β-YF3-structured YF₃(111) with a Cu(111) overlayer | ML-r²SCAN+rVV10 (remark: this method failed a lab check) | work of separation W_sep 0.5 J/m2
HfLi₂F₆ (P-31m), (Li_Hf + Hf_Li) defect complex, charge: 0 | ML-r2SCAN | swap energy ΔE_swap for two nearby atoms 2.4 eV
Cd₃MgSe₄ (I-42m) | ML-HSE06 | predicted bandgap 2.0 eV
Ti2Ni-type PtHf₂ | ML-LDA | formation energy from the elements -0.8 eV atom⁻¹
ZnMg₂BaGe (I4mm) | ML-r2SCAN | shear modulus G 32 GPa
Pt (Fm-3m), dilute La solute | ML-r2SCAN | E_sol relative to the pure solute element -2.5 eV
Y3Co2Al7 (R-3m), (01-18) surface | ML-r2SCAN | surface energy 1.5 J/m2
GdSbO₄ (P2₁/c) | ML-r2SCAN | static dielectric constant κ 16
As₂PdIn₄ (I4/mmm) | ML-r2SCAN | ωp 4.9 eV
Hg₀.₁₂₅Zn₀.₈₇₅Se/AlAs₀.₂₅Sb₀.₇₅ on a (001) GaAs substrate | ML-HSE06 with spin–orbit coupling (remark: this method failed a lab check) | ΔEv (first layer relative to the second layer) -1.3 eV
Hf₅Ge₃ on top of AlGaAs₂(110) | ML-r2SCAN | interfacial energy γ 0.6 J/m2
Mg2SiO4 (P-3m1), Sm on Mg's site | ML-r²SCAN with HSE06 band edges (remark: further charges may be stable; 4f levels left out) | charge-state transition level (+1/0) referenced to the VBM 5.9 eV